| compound | symmetry | system | theory | ionization potential [eV] |
|---|---|---|---|---|
| N4 Si1 Zr2 | P2₁/c, No. 14 | (001) face | ML-r2SCAN | 5.9 |